Estimated by a model fitted to DFT

A complex of F in place of one S atom and an I_S substitution in 2H-MoS2 was studied in ML-estimated HSE06, where its complex binding energy for total charge +2 equals -0.19 eV. The C_Ga-Y_Ga pair in wurtzite GaN was studied in ML-HSE06, where its binding energy (positive if they attract) (Fermi level at mid-gap) equals 0.6 eV. Within surrogate HSE06, the first-neighbour pair formed by a single P atom replacing O and the Be-on-Zr substitution in HfZrO4 [Pc] (an ordered alloy) is found to have a fixed-charge binding energy for Be_Zr(-2) + P_O(+7) → Be_Zr–P_O(+5) of 5.22 eV. The Cl interstitial next to S occupying one O site in hexagonal GeO2 was studied in ML-HSE06, where its binding energy (positive if they attract) (S_O(0) + Cl_i(-1) → S_O–Cl_i(-1)) equals 0.58 eV. Within ML-estimated HSE06, the Bi_C-Cl_Si pair in 4H-SiC is found to have a binding energy when E_F lies at mid-gap of 1.21 eV. Within ML-estimated HSE, the complex formed by the vanadium interstitial and a tin substitutional on aluminum in corundum (Al$_{2}$O$_{3}$) is found to have a binding energy of the complex for Sn$_{Al}$ (q = -1) + vanadium$_{i}$ (q = -1) → (Sn$_{Al}$–vanadium$_{i}$) (q = -2) (energy cost of separating the pair) of 1.09 eV. Se replacing a Si atom paired with a Li atom at an interstitial site in diamond cubic Si [Fd-3m] was studied in ML-HSE06, where its binding energy (positive if they attract) (Se_Si(0) + Li_i(+1) + e⁻ → Se_Si–Li_i(0)) equals 0.54 eV. B on Sc's site next to a vacancy of Sc in bixbyite Sc2O3 was studied in surrogate HSE06, where its fixed-charge binding energy for B_Sc(0) + v_Sc(-3) → B_Sc–v_Sc(-3) equals 0.71 eV. A vacant hafnium site beside lanthanum substituting for hafnium in monoclinic HfO2 [P21/c] was studied in estimated HSE06, where its binding energy (positive if they attract) (Fermi level at mid-gap) equals -0.21 eV. Within estimated HSE06, a complex of F on the O site and an extra, interstitial O atom in bixbyite In2O3 is found to have a neutral binding energy of 0.34 eV. Within estimated HSE06, an empty Ge lattice site and Zn at a site normally held by Ge on neighbouring sites in germanium is found to have a binding energy evaluated at the conduction band's bottom of -0.1 eV. Within estimated HSE06, a single Sn atom replacing In as a nearest neighbour of Li at a site normally held by In in InGaZnO4 [P2/m] (an ordered alloy) is found to have a stabilization energy of the pair in Li_In(-2) + Sn_In(+1) → Li_In–Sn_In(-1) of 0.78 eV.